Estimated by a model fitted to DFT

According to ML-estimated HSE06, the Al_Ga-Li_Ga complex in zinc-blende GaAs (space group F-43m) has a binding energy evaluated at the conduction band's bottom of -0.02 eV.
At the ML-estimated HSE06 level, substitutional Ta on the Zr sublattice beside Se substituting for O in monoclinic ZrO2 (space group P21/c) shows a binding energy with pair and constituents neutral of 0.3 eV.
At the ML-HSE06 level, Ag on Si's site next to interstitial Be in diamond cubic Si shows a fixed-charge binding energy for Ag_Si(0) + Be_i(+1) → Ag_Si–Be_i(+1) of 1.45 eV.
According to estimated HSE06, a nearest-neighbor pair of Si at an Y site and substitutional Li on the Y sublattice in cubic Y2O3 has a binding energy (positive if they attract) (Li_Y(-2) + Si_Y(+1) → Li_Y–Si_Y(-1)) of 0.98 eV.